Approximate values: calculated results with some random noise added.

The work of separation per unit area for FeNi(001) on a triclinic HfZrO4(001) [baddeleyite (001)] substrate (remark: this method failed a lab check: work of separation), according to approximate r2SCAN+rVV10, is about 1.7 J/m2.
The approximate r²SCAN number for the ε(0/3−) − Ev of a Na–vacancy defect pair (NaSr–VSr) in antiferrodistortive SrTiO3 (remark: sensitive to the host's soft mode; the perfect host can distort, which the reference lacks; the host may rearrange around Na_Sr–v_Sr(0)) is about -0.3 eV.
This section concerns Sn_i diffusion in GaN (P63mc, #186, wurtzite, net charge +4) (remark: In r2SCAN a form with the displaced host atom further from the guest, or the host further rearranged, lies up to 0.5 eV below the lowest compact form), whose upper limit on E_mig for 3D diffusion in approximate r²SCAN is 1.9 eV.
Using approximate r2SCAN+rVV10 with HSE06 band edges, we find that the Schottky barrier to the conduction band for Tl(0001) on HfO2(210) (polar orthorhombic hafnia structure) is 2.67 eV.
Estimated partitioning energy (bulk GaAs minus bulk Ge) for Li as an interstitial at the interface of GaAs on Ge(001) (1.55×10¹⁴ per cm²) (approximate r²SCAN): about 0.06 eV.
Note on amorphous Hf0.6Y0.4O1.8 on GaN (remark: a learned potential made the glass; this method failed a lab check: barrier for electrons): conduction-edge offset (Hf0.6Y0.4O1.8 relative to GaN) with approximate r2SCAN with hybrid band edges is 1.64 eV.
For the binding energy (Y_Al^{0} + Y_Al^{0} → (Y_Al–Y_Al)^{0}, isolated defects minus complex) for an Y–Y defect pair (YAl–YAl) in 2H-AlN, the approximate HSE value is -0.41 eV.
Within approximate r²SCAN, the segregation energy from bulk Si for Ga in place of Ge or Si at the interface of Si on Si0.75Ge0.25(001) (1.66×10¹⁴ per cm²) (remark: the alloy is an ordered stand-in) comes to about -0.16 eV.
Our approximate HSE estimate of the binding energy (neutral defects, isolated defects minus complex) for C on N's site next to a vacancy of B in h-BN (P63/mmc) (remark: C_N–v_B(0) can rearrange into a lower defect; C_N–v_B can rearrange into a lower defect; v_B can rearrange into a lower defect) is about 2.21 eV.
What does approximate HSE06 + spin-orbit coupling give for the hole barrier from In0.375Al0.5Ga0.125P into In0.375Ga0.625P of an In0.375Al0.5Ga0.125P/In0.375Ga0.625P heterostructure, strained to GaAs0.5P0.5 (001)? -0.31 eV.
For a Sr–Ti defect pair (SrHf–TiHf) in ordered Hf0.5Zr0.5O2 (Pc, #7, an ordered alloy), the metastable ε(−/2−) − Ev expected from approximate HSE is 1.2 eV.
